Machine-learning estimates, not calculations

1. trigonal AgScSe2(0001) on a cubic BAs(111)A substrate: ML-estimated r2SCAN+rVV10 work of separation 0.95 J/m²
2. Cu3Au(111)/HfSi2(111) (C49 structure) stack: ML-estimated r2SCAN+rVV10 (remark: this method has passed no lab check, and failed one on pairs that react) work of separation 2.67 J/m²
3. fcc Rh(111) on a tetragonal SnO2(101) substrate: ML-estimated r2SCAN+rVV10 (remark: this method failed a lab check: work of separation) work of separation 2.1 J/m²
4. orthorhombic Co2Si(101) on a cubic GeTe(111) substrate: ML-estimated r2SCAN+rVV10 (remark: this method failed a lab check: work of separation) work of separation 2.38 J/m²
5. rhombohedral Bi(01-15) on a tetragonal LaCuOS(101) substrate: ML-estimated r2SCAN+rVV10 (remark: this method failed a lab check: work of separation) work of separation 0.49 J/m²
6. P6/mmm AlB2(10-11) on Fm-3m Al(111): ML-estimated r2SCAN+rVV10 work of separation 1.81 J/m²
7. monoclinic CuAl(001) on a hexagonal PdTe(10-10) substrate: ML-estimated r2SCAN+rVV10 work of separation 1.9 J/m²
8. cubic SrS(100) on a hexagonal Na3As(0001) substrate: ML-estimated r2SCAN+rVV10 work of separation 0.51 J/m²
9. I41/amd MoB(001) on P41212 TeO2(101): ML-estimated r2SCAN+rVV10 (remark: this method failed a lab check: work of separation) work of separation 1.2 J/m²
10. Fd-3m Fe3O4(111) on P63/mmc Be(0001): ML-estimated r2SCAN+rVV10 work of separation 2.38 J/m²
11. Cmcm ZrSi(111) on Im-3m Nb(100): ML-estimated r2SCAN+rVV10 work of separation 3.48 J/m²
12. bcc V(100) on a tetragonal Hf2Si(101) substrate: ML-estimated r2SCAN+rVV10 work of separation 3.74 J/m²
13. cubic Ir(110) on a cubic K2PtCl6(110) substrate: ML-estimated r2SCAN+rVV10 (remark: this method failed a lab check: work of separation) work of separation 1.41 J/m²
14. I4/m Ti5Te4(100) on Fm-3m HgF2(111): ML-estimated r2SCAN+rVV10 (remark: this method failed a lab check: work of separation) work of separation 2.1 J/m²
15. R-3 ZnTiO3(0001) on Pnnm InS(010): ML-estimated r2SCAN+rVV10 work of separation 0.44 J/m²
16. orthorhombic Ti9Se2(010) on a fcc Rh(111) substrate: ML-estimated r2SCAN+rVV10 work of separation 3.85 J/m²